Machine-learning estimates, not calculations

ML-estimated r²SCAN+rVV10 gives a rhodium(111) coating on C-terminated tungsten carbide (0001) (tungsten carbide structure) (remark: this method has passed no lab check, and failed one on pairs that react) a reversible work per unit area to separate the interface into two free surfaces of 5.6 J/m².

ML-estimated r²SCAN+rVV10 predicts that cubic lanthanum antimonide (100) deposited on bcc molybdenum(110) has a work per unit area to separate the interface into two free surfaces of 2.4 J/m².

ML-estimated r²SCAN+rVV10 predicts that tetragonal hafnium oxide (100) deposited on cubic barium stannate (100) has a work per unit area to separate the interface into two free surfaces of 1.9 J/m².

ML-estimated r²SCAN+rVV10 predicts that an yttrium(0001) coating on B-terminated zirconium diboride (0001) (aluminium diboride structure) (remark: this method has passed no lab check, and failed one on pairs that react) has a reversible work per unit area to separate the interface into two free surfaces of 5.3 J/m².

ML-estimated r²SCAN+rVV10 predicts that P63/mmc NiSb(0001) on Im-3m Na(111) has a work per unit area to separate the interface into two free surfaces of 1.5 J/m².

ML-estimated r²SCAN+rVV10 predicts that CrB-type nickel monoboride (010) deposited on antiperovskite Na3OCl(110) (remark: this method failed a lab check: work of separation) has a work per unit area to separate the interface into two free surfaces of 0.5 J/m².

ML-estimated r²SCAN+rVV10 gives R-3c GaBO3(10-11) on Pnma SrCaGe(100) a work per unit area to separate the interface into two free surfaces of 1.6 J/m².

ML-estimated r²SCAN+rVV10 predicts that hexagonal Ta3AlC2(0001) deposited on hexagonal hafnium diboride (10-11) has a work per unit area to separate the interface into two free surfaces of 4.7 J/m².

ML-estimated r²SCAN+rVV10 predicts that tetragonal Nb3B2(110) deposited on tetragonal TaMoN(001) has a work per unit area to separate the interface into two free surfaces of 3.1 J/m².

ML-estimated r²SCAN+rVV10 gives a hafnium(0001) coating on cadmium fluoride (110) (fluorite structure) (remark: this method failed a lab check: a work of adhesion's change between two substrates) a reversible work per unit area to separate the interface into two free surfaces of 3.1 J/m².

ML-estimated r²SCAN+rVV10 predicts that body-centered tetragonal indium(001) deposited on orthorhombic strontium hafnate (001) (remark: this method failed a lab check: work of separation) has a work per unit area to separate the interface into two free surfaces of 0.7 J/m².

ML-estimated r²SCAN+rVV10 gives Pm-3n V3Sb(100) on R-3m NaRhO2(10-14) (remark: this method failed a lab check: work of separation) a work per unit area to separate the interface into two free surfaces of 2.8 J/m².

ML-estimated r²SCAN+rVV10 gives Pt(111) on LaGaO3(100) (orthorhombic perovskite structure) (remark: this method failed a lab check: a work of adhesion's change between two substrates) a reversible work per unit area to separate the interface into two free surfaces of 1.4 J/m².

ML-estimated r²SCAN+rVV10 gives P21/c Co2Al9(001) on Pm-3m YMg(100) a work per unit area to separate the interface into two free surfaces of 2.8 J/m².

ML-estimated r²SCAN+rVV10 gives F-43m CdTe(110) on Fd-3m Ag2MoO4(110) a work per unit area to separate the interface into two free surfaces of 0.7 J/m².

ML-estimated r²SCAN+rVV10 gives cubic YZn(100) deposited on tetragonal copper dialuminide (211) a work per unit area to separate the interface into two free surfaces of 2.8 J/m².